{"compound": "tetragonal Ba4CeZn5", "space_group": "No. 123", "method": "ML-r2SCAN", "dip reflectance [%]": 53.7}
{"compound": "orthorhombic TaLa3Mo8", "space_group": "No. 71", "method": "ML-r2SCAN", "dip reflectance [%]": 57.0}
{"compound": "cubic Co2TiAu", "space_group": "No. 225", "method": "ML-r2SCAN", "dip reflectance [%]": 54.6}
{"compound": "orthorhombic CaCuIn2", "space_group": "No. 63", "method": "ML-r2SCAN", "dip reflectance [%]": 55.6}
{"compound": "Mg4ScNb3N8", "space_group": "R-3m", "method": "ML-r2SCAN", "dip reflectance [%]": 8.3}
{"compound": "orthorhombic La2Ga3Zn5", "space_group": "No. 72", "method": "ML-r2SCAN", "dip reflectance [%]": 52.6}
{"compound": "ScNbRu2", "space_group": "Fm-3m", "method": "ML-r2SCAN", "dip reflectance [%]": 52.2}
{"compound": "Sc3ZrCo2", "space_group": "P4/mmm", "method": "ML-r2SCAN", "dip reflectance [%]": 46.1}
{"compound": "ScNi2Ga", "space_group": "P63/mmc", "method": "ML-r2SCAN", "dip reflectance [%]": 41.4}
{"compound": "Ac12Hf6Nb2As3P9", "space_group": "C2", "method": "ML-r2SCAN+rVV10", "dip reflectance [%]": 36.0}
{"compound": "tetragonal LaCoSiN", "space_group": "No. 129", "method": "ML-r2SCAN", "dip reflectance [%]": 29.6}
{"compound": "hexagonal Ba4YAl5Fe", "space_group": "No. 187", "method": "ML-r2SCAN", "dip reflectance [%]": 45.5}